Approximate values from a learned model for real and hypothetical materials (not first-principles results)

ML-r2SCAN+rVV10 run on MgIr2S4 [Fd-3m] finished: static dielectric constant κ = 10.5
ML-r²SCAN run on AgSnAsTe3 [P21/m] finished: static dielectric constant κ = 110